Predictions of a model fitted to DFT (not simulated directly).

Q: What does ML-HSE06+SOC give for In0.75Al0.1875Ga0.0625As/InSb on GaSb(001) (remark: this method failed a lab check)?
A: The conduction band step from the first layer to the second layer is 0.53 eV.